{"formula": "Cu3Mg4PdY4", "sg": "C2/m", "xc": "ML-r2SCAN meta-GGA", "volume-specific absorption cross-section σ_abs/V of a small sphere in H₂O (700–1350 nm) [μm²/μm³]": 5.10}
{"formula": "Al4I4Mg", "sg": "I4/mmm", "xc": "ML-r2SCAN meta-GGA", "volume-specific absorption cross-section σ_abs/V of a small sphere in H₂O (700–1350 nm) [μm²/μm³]": 3.46}
{"formula": "Ag9Ca6FeMn6", "sg": "Cm", "xc": "ML-r2SCAN meta-GGA", "volume-specific absorption cross-section σ_abs/V of a small sphere in H₂O (700–1350 nm) [μm²/μm³]": 5.41}
{"formula": "In2Ga3Cu2Rh2", "sg": "Pmc21", "xc": "ML-r2SCAN meta-GGA", "volume-specific absorption cross-section σ_abs/V of a small sphere in H₂O (700–1350 nm) [μm²/μm³]": 4.52}
{"formula": "EuSc3Al6Ge8Rh2", "sg": "R-3m", "xc": "ML-r2SCAN meta-GGA", "volume-specific absorption cross-section σ_abs/V of a small sphere in H₂O (700–1350 nm) [μm²/μm³]": 4.89}
{"formula": "AsCHf2", "sg": "P4/mmm", "xc": "ML-r2SCAN meta-GGA", "volume-specific absorption cross-section σ_abs/V of a small sphere in H₂O (700–1350 nm) [μm²/μm³]": 8.8}
{"formula": "Zr3NiIr2Sc2Al", "sg": "Amm2", "xc": "ML-r2SCAN meta-GGA", "volume-specific absorption cross-section σ_abs/V of a small sphere in H₂O (700–1350 nm) [μm²/μm³]": 4.70}
{"formula": "AlIn4Mg3", "sg": "C2/m", "xc": "ML-r2SCAN meta-GGA", "volume-specific absorption cross-section σ_abs/V of a small sphere in H₂O (700–1350 nm) [μm²/μm³]": 1.43}
{"formula": "SbTe5", "sg": "Cmcm", "xc": "ML-r2SCAN+rVV10", "volume-specific absorption cross-section σ_abs/V of a small sphere in H₂O (700–1350 nm) [μm²/μm³]": 2.02}
{"formula": "Hf5Al9Ga3", "sg": "C2/m", "xc": "ML-r2SCAN meta-GGA", "volume-specific absorption cross-section σ_abs/V of a small sphere in H₂O (700–1350 nm) [μm²/μm³]": 4.14}
{"formula": "Ir3PdSnTl", "sg": "P3", "xc": "ML-r2SCAN meta-GGA", "volume-specific absorption cross-section σ_abs/V of a small sphere in H₂O (700–1350 nm) [μm²/μm³]": 4.01}
{"formula": "AlCaNi4Pb2Pt4", "sg": "Cm", "xc": "ML-r2SCAN meta-GGA", "volume-specific absorption cross-section σ_abs/V of a small sphere in H₂O (700–1350 nm) [μm²/μm³]": 4.51}
{"formula": "Be2Ge7N3Zr12", "sg": "P63/m", "xc": "ML-r2SCAN meta-GGA", "volume-specific absorption cross-section σ_abs/V of a small sphere in H₂O (700–1350 nm) [μm²/μm³]": 5.39}
{"formula": "As3Cu4Pd", "sg": "P4/mmm", "xc": "ML-r2SCAN meta-GGA", "volume-specific absorption cross-section σ_abs/V of a small sphere in H₂O (700–1350 nm) [μm²/μm³]": 3.25}
{"formula": "CaLaPdPt", "sg": "Amm2", "xc": "ML-r2SCAN meta-GGA", "volume-specific absorption cross-section σ_abs/V of a small sphere in H₂O (700–1350 nm) [μm²/μm³]": 7.81}
{"formula": "GaN8Sr4Ta3", "sg": "R-3m", "xc": "ML-r2SCAN meta-GGA", "volume-specific absorption cross-section σ_abs/V of a small sphere in H₂O (700–1350 nm) [μm²/μm³]": 13.6}
{"formula": "PtSi3Zr2", "sg": "Fmmm", "xc": "ML-r2SCAN meta-GGA", "volume-specific absorption cross-section σ_abs/V of a small sphere in H₂O (700–1350 nm) [μm²/μm³]": 4.51}
{"formula": "Au2Pt3", "sg": "R-3m", "xc": "ML-r2SCAN meta-GGA", "volume-specific absorption cross-section σ_abs/V of a small sphere in H₂O (700–1350 nm) [μm²/μm³]": 2.82}
{"formula": "La3PSbSe", "sg": "P-3m1", "xc": "ML-r2SCAN+rVV10", "volume-specific absorption cross-section σ_abs/V of a small sphere in H₂O (700–1350 nm) [μm²/μm³]": 10.5}
{"formula": "Re10Sc3W2Y3", "sg": "P63/mcm", "xc": "ML-r2SCAN meta-GGA", "volume-specific absorption cross-section σ_abs/V of a small sphere in H₂O (700–1350 nm) [μm²/μm³]": 3.62}
{"formula": "Au3Ca2MgPt2", "sg": "Cm", "xc": "ML-r2SCAN meta-GGA", "volume-specific absorption cross-section σ_abs/V of a small sphere in H₂O (700–1350 nm) [μm²/μm³]": 5.60}
{"formula": "Ag8CaGa4Mg3Pt", "sg": "R3m", "xc": "ML-r2SCAN meta-GGA", "volume-specific absorption cross-section σ_abs/V of a small sphere in H₂O (700–1350 nm) [μm²/μm³]": 2.95}
{"formula": "AsN5RhTi3Zn3", "sg": "I-4c2", "xc": "ML-r2SCAN meta-GGA", "volume-specific absorption cross-section σ_abs/V of a small sphere in H₂O (700–1350 nm) [μm²/μm³]": 7.36}
{"formula": "Ti6ZnGa2", "sg": "C2/m", "xc": "ML-r2SCAN meta-GGA", "volume-specific absorption cross-section σ_abs/V of a small sphere in H₂O (700–1350 nm) [μm²/μm³]": 4.37}
{"formula": "Ir4CuAl4", "sg": "P-1", "xc": "ML-r2SCAN meta-GGA", "volume-specific absorption cross-section σ_abs/V of a small sphere in H₂O (700–1350 nm) [μm²/μm³]": 5.56}
{"formula": "CaSbTi2", "sg": "R-3m", "xc": "ML-r2SCAN meta-GGA", "volume-specific absorption cross-section σ_abs/V of a small sphere in H₂O (700–1350 nm) [μm²/μm³]": 5.27}
{"formula": "Ge4La3Mg4", "sg": "Immm", "xc": "ML-r2SCAN meta-GGA", "volume-specific absorption cross-section σ_abs/V of a small sphere in H₂O (700–1350 nm) [μm²/μm³]": 5.00}
{"formula": "Al3C2IrV2", "sg": "R-3m", "xc": "ML-r2SCAN meta-GGA", "volume-specific absorption cross-section σ_abs/V of a small sphere in H₂O (700–1350 nm) [μm²/μm³]": 5.78}
{"formula": "Fe5Li", "sg": "P4/mmm", "xc": "ML-r2SCAN meta-GGA", "volume-specific absorption cross-section σ_abs/V of a small sphere in H₂O (700–1350 nm) [μm²/μm³]": 6.02}
{"formula": "GaNi4V", "sg": "C2/m", "xc": "ML-r2SCAN meta-GGA", "volume-specific absorption cross-section σ_abs/V of a small sphere in H₂O (700–1350 nm) [μm²/μm³]": 3.80}
{"formula": "Ag2Ca3Cu4Ga2", "sg": "P-3m1", "xc": "ML-r2SCAN meta-GGA", "volume-specific absorption cross-section σ_abs/V of a small sphere in H₂O (700–1350 nm) [μm²/μm³]": 4.33}
{"formula": "La3Cu2Zn3", "sg": "P63cm", "xc": "ML-r2SCAN meta-GGA", "volume-specific absorption cross-section σ_abs/V of a small sphere in H₂O (700–1350 nm) [μm²/μm³]": 4.19}